Approximate values: calculated results with some random noise added.

For migration of the Y_Ge–Va_Ge pair in GeO2 (P4_2/mnm, rutile, net charge -5) (remark: The guest and the vacancy have formal charges of one sign, so they may repel, and be kept together only by the definition), the (1 1 0) in-plane migration barrier expected from approximate r2SCAN meta-GGA is about 2.80 eV.
Entry for diffusion of interstitial Pd in C (Fd-3m, diamond-cubic, net charge 0): approximate r2SCAN meta-GGA Em (3D) = about 4.53 eV.
Method: approximate HSE06 hybrid DFT; property: Em (3D); structure: diffusion of interstitial He in GaAs (net charge 0); value: 0.9 eV.
Using approximate HSE06 hybrid DFT, we find that the (0 0 1) in-plane migration barrier for diffusion of interstitial Zn in SnO (P4/nmm, tetragonal, doubly positive) is about 0.70 eV.
[approximate HSE06 hybrid DFT] The (0 0 1) in-plane migration barrier for diffusion of interstitial Cr in SiC (P6_3mc, 4H, singly positive, unpaired electrons: 1) (remark: If the spin changes on the way, to 3 unpaired electrons, the barrier in r2SCAN could be as low as 3.01 eV; If the spin changes on the way, to 3 unpaired electrons, the barrier in HSE06 could be as low as 3.01 eV; If the spin changes on the way, to 5 unpaired electrons, the barrier in r2SCAN in the smaller cell could be as low as 3.12 eV) is about 3.08 eV.
Applied to diffusion of interstitial Ta in Sc2O3 (Ia-3, bixbyite, doubly positive, unpaired electrons: 3) (remark: If the spin changes on the way, to 1 unpaired electrons, the barrier in r2SCAN could be as low as 2.02 eV; If the spin changes on the way, to 1 unpaired electrons, the barrier in HSE06 could be as low as 2.12 eV), approximate r2SCAN meta-GGA gives the Em (3D) as 2.49 eV.
Note on Cu migration by the interstitial mechanism in BN (F-43m, zinc-blende, charge +1): Em (3D) with approximate HSE06 hybrid DFT is 0.1 eV.
The approximate HSE06 hybrid DFT prediction for the Em (3D) of migration of the Cl_O–Va_O pair in SnO2 (P4_2/mnm, rutile, triply positive) is about 1.37 eV.
Result for Zn migration by the vacancy mechanism in TaN (P-6m2, WC-type, on Ta's site, paired with a vacancy of Ta), approximate r2SCAN meta-GGA level, (0 0 1) in-plane migration barrier: about 3.67 eV.
Entry for migration of the N_O–Va_O pair in ZrO2 (P2_1/c, monoclinic, singly positive): approximate HSE06 hybrid DFT (1 0 0) in-plane migration barrier = about 1.68 eV.
Q: What is the approximate r2SCAN meta-GGA Em (3D) for vanadium migration by the interstitial mechanism in TiO2 (I41/amd, anatase, charge +5)? A: 1.6 eV.
System: diffusion of interstitial In in Ge (singly positive); functional: approximate HSE06 hybrid DFT; Em (3D): 1.44 eV.
For a system consisting of P migration by the interstitial mechanism in YOF (R-3m, rhombohedral, charge -1), the approximate r2SCAN meta-GGA Em (3D) is about 0.89 eV.
As for Sc migration by the vacancy mechanism in HfO2 (Pca21, polar orthorhombic, on Hf's site, paired with a vacancy of Hf, charge -5) (remark: The guest and the vacancy have formal charges of one sign, so they may repel, and be kept together only by the definition; The r2SCAN search in 96 sites also met a path whose top is at only about 2.2 eV), the ΔEm ([0 0 1] direction) with approximate r2SCAN meta-GGA comes out at about 2.32 eV.
The short answer is that the approximate r2SCAN meta-GGA ΔEm ([1 0 0] direction) for diffusion of interstitial Br in ordered Hf0.5Zr0.5O2 (Pc, ordered ferroelectric, singly negative) (remark: In r2SCAN a form with the displaced host atom further from the guest, or the host further rearranged, lies up to 0.6 eV below the lowest compact form) is about 0.79 eV.
If approximate r2SCAN meta-GGA is used for diffusion of interstitial As in ZnSe (singly positive), the resulting Em (3D) is about 0.54 eV.
For a system consisting of diffusion of interstitial Cu in LiTaO3 (R3c, rhombohedral, doubly positive, unpaired electrons: 1), the approximate r2SCAN meta-GGA (0 0 1) in-plane migration barrier is 0.89 eV.
When Se migration by the vacancy mechanism in InP (F-43m, zinc-blende, on P's site, paired with a vacancy of P, charge 0) is treated with approximate r2SCAN meta-GGA, the Em (3D) is about 2.13 eV.
